# A fitted model's guesses for materials that may not exist

When Pd₈Bi₂Sb in C2/m is calculated with ML-r2SCAN (remark: without LO-TO splitting), the top optical phonon is 187 cm-1.

When Hf₂B₂As in R-3m is calculated with ML-r2SCAN (remark: without LO-TO splitting), the top optical phonon is 679 cm-1.

We ran ML-r2SCAN on BaNi₂P₄ in Fddd (remark: without LO-TO splitting) and found that its top optical phonon is 437 cm-1.

We ran ML-r²SCAN+rVV10 on ordered Mg₀.₅Cd₀.₅Te in Cm (remark: without LO-TO splitting) and found that its top optical phonon is 259 cm-1.

When Ca₂Bi₂O₂Se₃ in P2₁/c is calculated with ML-r2SCAN (remark: without LO-TO splitting), the top optical phonon is 565 cm-1.

We ran ML-r²SCAN+U on NiMnAl₄O₉ in Cc (remark: without LO-TO splitting) and found that its top optical phonon is 791 cm-1.

When ScBi₆ in R-3m is calculated with ML-r2SCAN (remark: without LO-TO splitting), the top optical phonon is 184 cm-1.

When AlVMo₂O₈ in Cmmm is calculated with ML-r²SCAN+U (remark: without LO-TO splitting), the top optical phonon is 807 cm-1.